# Approximate values from a learned model for real and hypothetical materials (not first-principles results)

1L α-In$_{2}$Se$_{3}$ (tetrahedral In down) supported on Pt$_{3}$Sn(111) | ML-r2SCAN+rVV10 with HSE06 band edges (remark: this method failed a lab check) | n-type barrier height 0.7 eV
CsSm5Te8 (space group Pbam) | ML-DFT (r2SCAN) | K$_{0}$ 31 GPa
glassy SnO$_{2}$-Al$_{2}$O$_{3}$-Ga$_{2}$O$_{3}$ (24.1 mol% Al$_{2}$O$_{3}$ and 13.8 mol% Ga$_{2}$O$_{3}$, balance SnO$_{2}$) | ML-DFT (r2SCAN) (remark: a learned potential made the glass) | static relative permittivity 12
HgGeTe (space group C2/m) | ML-r2SCAN+rVV10 | intraband plasma frequency 2.5 eV
Sm2AlTl4VCl2O12(110) (space group C2/c, #15), from the bulk band edges | ML-hybrid DFT (HSE06) (remark: 4f levels left out) | ionisation energy 7.2 eV
C2/c Bi2Ti4O11(100) on P-421m BaSe3(100) | ML-r2SCAN+rVV10 (remark: this method failed a lab check) | work of separation (WoS) 0.4 J/m^2
MnSb$_{2}$N$_{4}$H$_{8}$S$_{4}$ (space group C2/c, No. 15), nitrogen self-interstitial (N$_{\mathrm{i}}$) | ML-r2SCAN with HSE06 band edges (remark: further charges may be stable) | acceptor level (−/0) above E$_{v}$ 1.1 eV
amorphous Cu42Zr18Ni32P8 | ML-DFT (r2SCAN) (remark: a learned potential made the glass) | mass density (ρ) 8.1 g/cm^3
glassy Si$_{0.76}$Ti$_{0.2}$P$_{0.04}$O$_{2.02}$ | ML-r2SCAN+rVV10 (remark: a learned potential made the glass) | energy of formation -3.0 eV per atom
film of C(110) [Fd$\bar{3}$m] on BaSnO$_{3}$(100) [Pm$\bar{3}$m] | ML-r2SCAN+rVV10 with HSE06 band edges | VBM of C relative to BaSnO$_{3}$ 1.2 eV
ZrTl$_{2}$Se$_{3}$ (space group P2/c, No. 13), zirconium vacancy (VZr) | ML-DD-RSH-CAM (remark: further charges may be stable) | acceptor level (−/0) above E$_{v}$ 0.0 eV
ZnSi$_{8}$Ni$_{7}$O$_{24}$(010) surface (space group P$\bar{1}$, No. 2), from the bulk band edges | ML-hybrid DFT (HSE06) | ionisation energy 7.6 eV
Ir$_{15}$Ni$_{6}$Al$_{4}$Tb$_{5}$ (space group R$\bar{3}$m, No. 166) | ML-DFT (r2SCAN) | intrinsic resistivity at 300 K 75 μΩ-cm
glassy La$_{2}$O$_{3}$-Nb$_{2}$O$_{5}$-SiO$_{2}$-Sc$_{2}$O$_{3}$ (29.1 mol% SiO$_{2}$, 21.4 mol% Nb$_{2}$O$_{5}$ and 6.8 mol% Sc$_{2}$O$_{3}$, balance La$_{2}$O$_{3}$) | ML-r2SCAN with HSE06's shift (remark: a learned potential made the glass; this method failed a lab check) | estimated optical band gap (Tauc) 4.8 eV
C$_{9}$H$_{20}$O$_{4}$S$_{2}$ (space group P$\bar{1}$, No. 2) | ML-hybrid DFT (HSE06) | estimated bandgap energy 6.4 eV
Yb3Ge5 on GaN(0001) | ML-r2SCAN with HSE06 band edges (remark: this method failed a lab check) | n-type barrier height 1.0 eV
amorphous Sb70Si26Zn4 oxide | ML-r2SCAN+rVV10 (remark: a learned potential made the glass) | mass density (ρ) 4.8 g/cm^3
LiHf2MoB8 (space group Amm2), (111) surface | ML-DFT (PBEsol) | WF 4.2 eV
Cu3Au(111) on N-ended Ta2N(11−21) (ε-Fe2N structure) | ML-r2SCAN+rVV10 (remark: this method failed a lab check) | interfacial cleavage energy 2.1 J/m^2
Ta$_{3}$Yb$_{2}$Ge$_{4}$ (space group P4$_{1}$2$_{1}$2, No. 92) | ML-DFT (r2SCAN) | intraband plasma frequency 1.5 eV
Al$_{2}$V$_{6}$Te$_{2}$Ir$_{8}$Au$_{3}$ (space group P4/mmm, No. 123) | ML-DFT (r2SCAN) | shear elastic modulus 55 GPa
strontium indium oxide (space group P2$_{1}$/m, No. 11), indium vacancy (VIn) | ML-r2SCAN with HSE06 band edges (remark: further charges may be stable) | donor level (0/+) above E$_{v}$ 1.0 eV
a-Zn$_{0.9}$Ti$_{0.1}$O$_{1.1}$/GaN insulator-semiconductor interface | ML-r2SCAN with hybrid band edges (remark: a learned potential made the glass; this method failed a lab check) | conduction-edge offset (Zn$_{0.9}$Ti$_{0.1}$O$_{1.1}$ relative to GaN) -0.4 eV
Ni$_{2}$La$_{3}$Cu$_{3}$Ge (space group P$\bar{6}$2m, No. 189) | ML-DFT (r2SCAN) | K$_{0}$ 80 GPa
Na2Mo3O10 (space group C2/c) | ML-r2SCANh | high-frequency dielectric constant 3.2
GaAlMgSiO$_{6}$ (space group Cc, No. 9) | ML-DFT (r2SCAN) | isotope-pure κ$_{ph}$ at T = 300 K, averaged over directions (BTE, r2SCAN) 7 W m⁻¹ K⁻¹
ZrP (space group Fm-3m) | ML-DFT (PBEsol) | intrinsic resistivity at 300 K 17 μΩ-cm
GaInN$_{2}$ (space group Pmc2$_{1}$, No. 26), lithium interstitial (Li$_{\mathrm{i}}$) | ML-r2SCAN with HSE06 band edges (remark: further charges may be stable) | donor level (0/+) above E$_{v}$ 1.6 eV
Ni3O4 (space group Fmm2) | ML-r2SCAN+U | shear elastic modulus 77 GPa
film of AlF$_{3}$(01$\bar{1}$2) [R$\bar{3}$c] on SiO$_{2}$(01$\bar{1}$1) [P3$_{2}$21] | ML-r2SCAN+rVV10 with HSE06 band edges | VBM of AlF$_{3}$ relative to SiO$_{2}$ -2.7 eV
MgAg$_{2}$GeO$_{4}$ (space group I$\bar{4}$, No. 82), substitutional antimony impurity at the germanium site (SbGe) | ML-r2SCAN with HSE06 band edges (remark: further charges may be stable) | donor level (0/+) above E$_{v}$ 1.9 eV
film of TeO$_{2}$(101) [P4$_{1}$2$_{1}$2] on InAs(110) [F$\bar{4}$3m] | ML-r2SCAN+rVV10 with HSE06 band edges | VBM of TeO$_{2}$ relative to InAs -2.1 eV